| crystal | symmetry | system | functional | remark | result |
|---|---|---|---|---|---|
| Sr₃AlP₃ | Pnma, no. 62 | Al self-interstitial | ML-HSE06 hybrid DFT | further charges may be stable | (+/0) donor level above the valence band 1.5 eV |
| SrZrV₂O₈ | I4̄m2, no. 119 | (114) face | ML-r2SCAN+rVV10 | - | ionization potential 7.2 eV |
| Sr3CaCo2I12 | R-3 | - | ML-r2SCAN+rVV10 | - | hole effective mass m_p* 4 m_e |
| C12H19MgO4 | P21 | - | ML-r2SCAN+rVV10 | - | electron band mass 9 m_e |
| Cu3Au(111) on YAlO3(001) (orthorhombic perovskite structure) | - | - | ML-r2SCAN+rVV10 with HSE06 band edges | - | electron Schottky barrier 3.7 eV |
| rhombohedral LiPb (112̄0) on top of orthorhombic Ag₂SO₄ (111), fit 2 | - | - | ML-r2SCAN+rVV10 | this method failed a lab check | ideal work of separation (W_sep) 1.4 J/m2 |
| monolayer MoSSe (S side down) supported on NbSe₂ | - | - | ML-r2SCAN+rVV10 with HSE06 band edges | this method failed a lab check | electron Schottky barrier 1.2 eV |
| Pr2TiO5 | P21/m | (103) surface | ML-r2SCAN+rVV10 | - | γ_surf 1.1 J/m2 |